These calculated values have been blurred a little, so none is exact

{"formula": "m-HfO2", "case": "zirconium-vacancy pair (Zr_Hf–V_Hf)", "xc": "approximate hybrid DFT (HSE06)", "remark": "the host may rearrange around Zr_Hf–v_Hf(0); the host may rearrange around Zr_Hf–v_Hf(-1)", "trap level Et − Ev (−/0) [eV]": 2.02}
{"formula": "4H-SiC", "sg": "P63mc", "case": "S on C's site next to vanadium (V, which isn't a vacancy) on Si's site", "xc": "approximate hybrid DFT (HSE06)", "binding energy Eb (positive means attraction) for neutral pair from neutral constituents [eV]": 3.03}
{"formula": "wurtzite BeO", "sg": "No. 186", "case": "boron-lithium pair (B_Be–Li_Be)", "xc": "approximate hybrid DFT (HSE06)", "trap level Et − Ev (0/+) [eV]": 0.16}
{"formula": "wurtzite GaN", "case": "carbon-calcium pair (C_N–Ca_Ga)", "xc": "approximate hybrid DFT (HSE06)", "binding energy Eb (positive means attraction) for C_N^• + Ca_Ga^• -> (C_N-Ca_Ga)^•• [eV]": 2.14}